{"compound": "CoPt(101) [P4/mmm] on a RbHoS2(10-14) [R-3m] substrate", "method": "ML-r2SCAN+rVV10 with HSE06 band edges", "remark": "this method failed a lab check; 4f levels left out", "electron injection barrier [eV]": 1.0}
{"compound": "Fm-3m Ag(111) on I4/mcm TlInSe2(100)", "method": "ML-r2SCAN+rVV10 with HSE06 band edges", "remark": "this method failed a lab check", "electron injection barrier [eV]": -0.1}
{"compound": "Fm-3m Pt(100) on P2/c InNbO4(110)", "method": "ML-r2SCAN+rVV10 with HSE06 band edges", "remark": "this method failed a lab check", "electron injection barrier [eV]": 1.9}
{"compound": "ThSe(100) [Fm-3m] on an Al5C3N(0001) [P6_3/mmc] substrate", "method": "ML-r2SCAN+rVV10 with HSE06 band edges", "remark": "this method failed a lab check", "electron injection barrier [eV]": 0.2}
{"compound": "Bi4Se3(0001) [R-3m] on a SrCaSn(100) [Pnma] substrate, lattice match 3", "method": "ML-r2SCAN+rVV10 with HSE06 band edges", "remark": "this method failed a lab check", "electron injection barrier [eV]": 0.7}
{"compound": "ScPd3(111) [Pm-3m] on a Ge2ON2(010) [Cmc2_1] substrate", "method": "ML-r2SCAN+rVV10 with HSE06 band edges", "remark": "this method failed a lab check", "electron injection barrier [eV]": 1.8}
{"compound": "ScPd3(100) [Pm-3m] on a C(110) [Fd-3m] substrate", "method": "ML-r2SCAN+rVV10 with HSE06 band edges", "remark": "this method failed a lab check", "electron injection barrier [eV]": 4.3}
{"compound": "YB6(110) [Pm-3m] on a CoF2(100) [P4_2/mnm] substrate", "method": "ML-r2SCAN+rVV10 with HSE06 band edges", "remark": "this method failed a lab check", "electron injection barrier [eV]": 2.4}
{"compound": "MoSi2(110) [I4/mmm] on a Bi2Se3(0001) [R-3m] substrate", "method": "ML-r2SCAN+rVV10 with HSE06 band edges", "remark": "this method failed a lab check", "electron injection barrier [eV]": -0.9}
{"compound": "W5Si3(100) [I4/mcm] on a Ca4P2O(001) [I4/mmm] substrate", "method": "ML-r2SCAN+rVV10 with HSE06 band edges", "remark": "this method failed a lab check", "electron injection barrier [eV]": 0.6}
{"compound": "Au(111) [Fm-3m] on an Ag2BaGeS4(100) [I-42m] substrate", "method": "ML-r2SCAN+rVV10 with HSE06 band edges", "remark": "this method failed a lab check", "electron injection barrier [eV]": 1.2}
{"compound": "CuAu3(111) [Pm-3m] on a CaGa4O7(110) [C2/c] substrate", "method": "ML-r2SCAN+rVV10 with HSE06 band edges", "remark": "this method failed a lab check", "electron injection barrier [eV]": 1.7}
{"compound": "Pm-3m LaSn3(110) on Ima2 Ca2Ga2O5(010)", "method": "ML-r2SCAN+rVV10 with HSE06 band edges", "remark": "this method failed a lab check", "electron injection barrier [eV]": 0.6}
{"compound": "Fe3Al2Si4(001) [Cmcm] on a Pr2O2S(01-11) [P-3m1] substrate", "method": "ML-r2SCAN+rVV10 with HSE06 band edges", "remark": "this method failed a lab check; 4f levels left out", "electron injection barrier [eV]": 0.9}
{"compound": "P63/mcm Sc5Si3(10-10) on F-43m SiGe(110)", "method": "ML-r2SCAN+rVV10 with HSE06 band edges", "remark": "this method failed a lab check", "electron injection barrier [eV]": 0.7}
{"compound": "Ti3AlN(100) [Pm-3m] on a SnO(001) [P4/nmm] substrate", "method": "ML-r2SCAN+rVV10 with HSE06 band edges", "remark": "this method failed a lab check", "electron injection barrier [eV]": -0.2}
{"compound": "Pm-3m BaNbO3(100) on Pnnm FeSe2(001)", "method": "ML-r2SCAN+rVV10 with HSE06 band edges", "remark": "this method failed a lab check", "electron injection barrier [eV]": 1.0}
{"compound": "NdTe(100) [Fm-3m] on a SrBi2O4(100) [C2/m] substrate", "method": "ML-r2SCAN+rVV10 with HSE06 band edges", "remark": "this method failed a lab check; 4f levels left out", "electron injection barrier [eV]": 0.2}
{"compound": "Ru4Si3(001) [Pnma] on a Li2ZrF6(10-10) [P-31m] substrate", "method": "ML-r2SCAN+rVV10 with HSE06 band edges", "remark": "this method failed a lab check", "electron injection barrier [eV]": 2.5}
{"compound": "Fm-3m Al(111) on Pna21 BeSiN2(100), fit 3", "method": "ML-r2SCAN+rVV10 with HSE06 band edges", "remark": "this method failed a lab check", "electron injection barrier [eV]": 3.1}
{"compound": "TmTl(111) [Pm-3m] on a Sr3SiO(010) [Pnma] substrate", "method": "ML-r2SCAN+rVV10 with HSE06 band edges", "remark": "this method failed a lab check; 4f levels left out", "electron injection barrier [eV]": 0.6}
{"compound": "Co2FeAl(110) [Fm-3m] on a Sr3As4(110) [Fdd2] substrate", "method": "ML-r2SCAN+rVV10 with HSE06 band edges", "remark": "this method failed a lab check", "electron injection barrier [eV]": 0.5}
{"compound": "Ir2P(110) [Fm-3m] on a CdZnTe2(001) [P-4m2] [zincblende (100)] substrate, lattice match 3", "method": "ML-r2SCAN+rVV10 with HSE06 band edges", "remark": "this method failed a lab check", "electron injection barrier [eV]": 1.0}
{"compound": "Pb(110) [Fm-3m] on a MgNb2O6(010) [Pbcn] substrate", "method": "ML-r2SCAN+rVV10 with HSE06 band edges", "remark": "this method failed a lab check", "electron injection barrier [eV]": 0.9}